Estimated by a model fitted to DFT

SiO2, interstitial Fe atoms with charge 0, α-quartz; ML-HSE06; migration energy: 0.27 eV
monoclinic HfO2, Fe interstitial, q = +3; estimated r2SCAN; hopping barrier for long-range diffusion: 3.34 eV
SiC (P63mc), migration of interstitial Mn, 4H, charge -1; ML-r2SCAN; long-range migration barrier: 2.43 eV